Surrogate-model predictions for real and hypothetical materials (not simulated directly)

crystal & space group & system & functional & remark & result \\
\hline
AsSe$_5$ & P2/m & - & ML-optB86b-vdW & - & estimated band gap 0.0 eV \\
KPdFe$_2$ intermetallic & Cmcm & - & ML-r²SCAN & without LO-TO splitting & highest phonon wavenumber at q = 0 (without LO–TO splitting) 280 1/cm \\
crystalline V$_3$Al/amorphous Al$_2$O$_3$ interface & - & - & ML-r²SCAN & a learned potential made the glass & work per unit area to separate the interface without relaxation 2.9 J m⁻² \\
Sr$_2$ZnMoO$_6$ (strontium zinc molybdenum oxide) & I4/m & $\mathrm{Mn_{Zn}}$ center & ML-r²SCAN with HSE06 band edges & further charges may be stable & transition level ε(+/0) measured from the VBM 3.0 eV \\
fcc gallium & - & Ag in dilute solid solution & ML-r²SCAN & - & solution energy relative to the elemental solute 0.3 eV \\
AcGe3N5 & Pmn21 & - & ML-r²SCAN & without LO-TO splitting & highest phonon wavenumber at q = 0 (without LO–TO splitting) 930 1/cm \\
MnWNi$_6$ intermetallic & Pmm2 & - & ML-r²SCAN & - & ΔE$_f$ -0.1 eV atom⁻¹ \\
PrScCu2Sn2 & P63/mmc & - & ML-r²SCAN & - & rigidity modulus 51 GPa \\
amorphous Se oxynitride with 10% N & - & - & ML-r²SCAN+rVV10 & a learned potential made the glass & formation energy E$_f$ -1.0 eV atom⁻¹ \\
Cd$_6$SiS$_5$ (131) & C2/m & - & an ML model of the study of adsorption in HSE06+D4 (starting from r²SCAN's structures) & - & energy of adsorption of chlorine from D4-corrected HSE06 -0.9 eV \\
SrAlVO$_5$ (strontium aluminum vanadium oxide) & C2/c & - & ML-r²SCAN & - & estimated band gap 2.5 eV \\
amorphous Zr$_{0.55}$Ti$_{0.26}$Al$_{0.19}$O$_{1.905}$ & - & - & ML-r²SCAN+rVV10 & a learned potential made the glass & formation energy E$_f$ -3.5 eV atom⁻¹ \\
amorphous Si61Sc27Al12 oxide & - & - & ML-r²SCAN & a learned potential made the glass & energy of formation -3.1 eV atom⁻¹ \\
P-3m1 CaMg2As2(0001) on Fd-3m Ge(100) & - & - & ML-r²SCAN+rVV10 & this method failed a lab check & work of separation per unit area 1.0 J m⁻² \\
La(001)–B-terminated aluminium diboride-type TiB$_2$(0001) interface & - & - & ML-r²SCAN+rVV10 & this method failed a lab check & interface separation energy 4.4 J m⁻² \\
IrAu$_2$ intermetallic & Fddd & gold–iridium anti-site defect pair, charge: 0 & ML-r²SCAN & - & formation energy of a close antisite pair 0.0 eV \\
ZnBe2Se3 & Cc & K on Zn's site & ML-HSE06 & further charges may be stable & transition level ε(0/−) measured from the VBM 0.6 eV \\
CoAl(110)–Fe2P-type Pd$_2$Si(11$\bar{2}$1) interface & - & - & ML-r²SCAN+rVV10 & this method failed a lab check & interface separation energy 3.3 J m⁻² \\
amorphous Lu0.8Mg0.2O1.4 on monolayer WSe2 & - & - & ML-r²SCAN with hybrid band edges & a learned potential made the glass; this method failed a lab check & electron injection barrier 2.4 eV \\
Ge$_2$PbSe$_6$ (110) & I$\bar{4}$2d & - & ML-r²SCAN+rVV10 & - & ionization potential (IP) 5.6 eV \\
K$_{16}$SrSn$_2$Hg$_5$Te$_{11}$ & Pnma & - & ML-r²SCAN+rVV10 & - & bulk modulus B 18 GPa \\
B2 YbIn(110)/orthorhombic FeP$_2$(001) junction & - & - & ML-r²SCAN+rVV10 & this method failed a lab check & work of separation per unit area 2.6 J m⁻² \\
Re$_3$Ir/amorphous Al$_2$O$_3$ interface & - & - & ML-r²SCAN & a learned potential made the glass & work per unit area to separate the interface without relaxation 2.0 J m⁻² \\
Sr$_2$Ir$_4$AlSn$_3$ intermetallic & P$\bar{4}$m2 & - & ML-r²SCAN & - & ΔE$_f$ -0.6 eV atom⁻¹ \\